Surrogate-model predictions

Compound; Theory; Remark; W_sep [J m⁻²]
cubic V3Si(100)/tetragonal Co2B(101) junction; surrogate r2SCAN+rVV10; -; 4.65
R-3m LaSb5O12(10-14) on R-3c InBO3(10-14); surrogate r2SCAN+rVV10; -; 0.52
TiSi2(021) (Cmcm)/trigonal La2O3(01-11) junction; surrogate r2SCAN+rVV10; this method failed a lab check: work of separation; 1.33
film of Li(110) on Ta2C(01−11) (anti-CdI2 type); surrogate r2SCAN+rVV10; this method has passed no lab check, and failed one on pairs that react; 2.1